A fitted model's guesses for known or invented materials.

With ML-DFT-r2SCAN, we obtain for a (101) slab of V$_{2}$Zr$_{4}$O$_{9}$ [P2, No. 3] an E$_{vac}$ − E$_{VBM}$ of 3.1 eV.

Calculations on a (110) slab of NbAlBa$_{2}$O$_{6}$ [Fm-3m, No. 225] with ML-DFT-r2SCAN yield an E$_{vac}$ − E$_{VBM}$ of 6.0 eV.

Calculations on the (100) surface of RbCsTe3 [P21/c] with ML-DFT-r2SCAN yield an E$_{vac}$ − E$_{VBM}$ of 4.0 eV.

With ML-DFT-r2SCAN, we obtain for a (11-22) slab of TlAsTeO$_{6}$ [P312, No. 149] an E$_{vac}$ − E$_{VBM}$ of 6.9 eV.

With ML-DFT-r2SCAN, we obtain for a (102) slab of Ag$_{2}$Ge$_{2}$Sb$_{2}$Se$_{5}$S [Pc, No. 7] an E$_{vac}$ − E$_{VBM}$ of 5.3 eV.

Calculations on a (310) slab of Be$_{2}$B$_{2}$O$_{5}$ [Pna2$_{1}$, No. 33] with ML-DFT-r2SCAN yield an E$_{vac}$ − E$_{VBM}$ of 7.4 eV.

Calculations on a (010) slab of MgLuCsTe$_{3}$ [Cmcm, No. 63] with ML-DFT-r2SCAN yield an E$_{vac}$ − E$_{VBM}$ of 2.9 eV.

With ML-DFT-r2SCAN, we obtain for the (001) surface of ZnIr2S4 [C2/m] an E$_{vac}$ − E$_{VBM}$ of 4.8 eV.